# Estimates from a network trained on simulations for known or invented materials

amorphous Ge31Te26Se37S6; ML-r2SCAN+rVV10 (remark: a learned potential made the glass); density: 4.56 g/cm^3
amorphous Hf0.94Ba0.06O1.94; ML-r2SCAN+rVV10 (remark: a learned potential made the glass); density: 9.17 g/cm^3
amorphous Ge0.3Sb0.12Te0.16S0.42; ML-r2SCAN+rVV10 (remark: a learned potential made the glass); density: 4.13 g/cm^3
amorphous Hf0.31Sb0.26Te0.43; ML-r2SCAN+rVV10 (remark: a learned potential made the glass); density: 7.92 g/cm^3
amorphous Co0.43Fe0.31Mo0.17Nb0.09; ML-DFT-r2SCAN (remark: a learned potential made the glass); density: 8.83 g/cm^3
amorphous Ge24Hf9Se67; ML-r2SCAN+rVV10 (remark: a learned potential made the glass); density: 4.70 g/cm^3
amorphous Zn41Sn38W12Ga9 oxide; ML-r2SCAN+rVV10 (remark: a learned potential made the glass); density: 6.29 g/cm^3
amorphous W83Hf6Ta11; ML-DFT-r2SCAN (remark: a learned potential made the glass); density: 16.65 g/cm^3
amorphous In0.65Zn0.27Zr0.08O1.405; ML-r2SCAN+rVV10 (remark: a learned potential made the glass); density: 6.48 g/cm^3
amorphous SiAlHfOxNy (Si:Al:Hf = 39:35:26, O:N = 90:10); ML-r2SCAN+rVV10 (remark: a learned potential made the glass); density: 4.65 g/cm^3
amorphous SiAlOxNy (Si:Al = 66:34, O:N = 37:63); ML-r2SCAN+rVV10 (remark: a learned potential made the glass); density: 2.96 g/cm^3
amorphous Si0.54Y0.37Al0.09O1.77; ML-r2SCAN+rVV10 (remark: a learned potential made the glass); density: 3.55 g/cm^3
amorphous AlZrOxNy (Al:Zr = 88:12, O:N = 59:41); ML-r2SCAN+rVV10 (remark: a learned potential made the glass); density: 3.48 g/cm^3
amorphous Te0.55Al0.33Hf0.12O1.835; ML-r2SCAN+rVV10 (remark: a learned potential made the glass); density: 5.30 g/cm^3
amorphous Al0.7Te0.3O1.65; ML-r2SCAN+rVV10 (remark: a learned potential made the glass); density: 4.15 g/cm^3
amorphous Fe0.68Mo0.19B0.13; ML-DFT-r2SCAN (remark: a learned potential made the glass); density: 8.08 g/cm^3